Learned estimates of DFT results for possibly hypothetical materials

ML-r²SCAN predicts that non-crystalline ZnO-In₂O₃-ZrO₂-SnO₂ (17.2 mol% ZrO₂, 14.9 mol% In₂O₃ and 14.9 mol% SnO₂, balance ZnO) (remark: a learned potential made the glass) has a static relative permittivity εr of 16.3.
ML-r²SCAN predicts that amorphous Hf52Pt35Ta8La5 oxide (remark: a learned potential made the glass) has a static relative permittivity εr of 17.5.
ML-r²SCAN gives amorphous Ge42As18P10Te30 (remark: a learned potential made the glass) a static relative permittivity εr of 26.6.
ML-r²SCAN predicts that amorphous La65Si31Al4 oxide (remark: a learned potential made the glass) has a static relative permittivity εr of 18.0.